ML estimates for known or invented materials (not first-principles results)

## monolayer PdSe2 on Zn(0001)
ML-r2SCAN+rVV10 with HSE06 band edges results
remark: this method failed a lab check
E<sub>c</sub> − E<sub>F</sub> at the interface: 0.72 eV

## amorphous Nb41Si29La24Zr6 oxide
ML-r2SCAN+rVV10 results
remark: a learned potential made the glass
gravimetric density: 4.51 g/cm^3

## RbTb(CO3)2 (space group C2/c)
ML-DFT-r2SCAN results
remark: without LO-TO splitting
highest Γ-point phonon frequency: 1560 cm-1

## LiMgCr<sub>4</sub>S<sub>8</sub> (space group F-43m)
ML-DFT-r2SCAN results
remark: without LO-TO splitting
highest Γ-point phonon frequency: 391 cm-1

## cubic InP(110) with a bct In(110) overlayer
ML-r2SCAN+rVV10 results
remark: this method failed a lab check
work of separation: 0.87 J/m²

## Ba2SnSeS3 (space group Ama2)
ML-r2SCAN and r2SCAN+rVV10 results
high-frequency dielectric constant: 4.89

## MoN contact to AlGaAs<sub>2</sub>(110)
ML-DFT-r2SCAN results
interfacial energy σ: -2.41 J/m²

## RbMn<sub>2</sub>Te<sub>4</sub> (space group P2/m)
ML-DFT-r2SCAN results
E<sub>form</sub>: -0.64 eV atom⁻¹

## ScB(001) slab (space group I4<sub>1</sub>/amd)
ML-DFT-PBEsol results
surface energy σ: 1.07 J/m²

## CaMg<sub>8</sub>ZnH<sub>4</sub>O<sub>12</sub>(100) slab (space group P-42<sub>1</sub>m)
ML-r2SCAN+U+rVV10 results
ionization potential (IP): 5.12 eV

## Zr<sub>2</sub>In (space group P6<sub>3</sub>/mmc)
ML-DFT-PBEsol results
B<sub>0</sub>: 106 GPa

## BaSrV<sub>2</sub>O<sub>6</sub> (space group Cmc2<sub>1</sub>)
ML-r2SCAN+U results
conduction-band effective mass: 2.00 m₀

## BiTi<sub>2</sub>O<sub>5</sub> (space group P-1), neutral oxygen vacancy, O-rich conditions
ML-DFT-r2SCAN results
formation energy E<sub>f</sub>: 4.62 eV

## melt-quenched amorphous Si<sub>0.51</sub>Ta<sub>0.31</sub>Al<sub>0.13</sub>Sc<sub>0.05</sub>O<sub>x</sub>
ML-DFT-r2SCAN results
remark: a learned potential made the glass
dielectric constant κ (static): 7.38

## melt-quenched amorphous Si<sub>0.5</sub>Ta<sub>0.36</sub>Al<sub>0.14</sub>O<sub>x</sub>
an ML model of a learned potential results
specific mass: 3.97 g/cm^3

## Zr2N2S (space group P63/mmc), Al on Zr's site, in the growth that favours it most
ML-r2SCAN with HSE06 band edges results
remark: further charges may be stable
midgap formation energy: 2.25 eV